Q: What does ML-r²SCAN and r²SCAN+rVV10 give for Li₂BiSbS₄ (P2/m)?
A: The static relative permittivity is 134.

Task: estimate the ML-r²SCAN+U and HSE06 result for BeAlCrO₄ (Pnma).
Answer: static relative permittivity 8.9

Q: What does ML-r2SCAN give for YGaO₃ (Cm)?
A: The static relative permittivity is 13.1.

Task: estimate the ML-r²SCAN+rVV10 result for BaAu2SiS4 (I222).
Answer: static relative permittivity 11.1

Q: What does ML-r2SCAN give for Sr3AgBiO6 (R-3c)?
A: The static relative permittivity is 14.9.

Q: What does ML-PBE0 give for Sr₂Hf₇O₁₆ (R3̄)?
A: The static relative permittivity is 17.3.

Q: What does ML-r²SCAN+rVV10 and PBEsol+U give for Ba₂Sr₃Mn₃BeTe₉ (P1̄)?
A: The static relative permittivity is 13.1.

Task: estimate the ML-HSE06 result for Li2ScInO4 (I-4m2).
Answer: static relative permittivity 28.5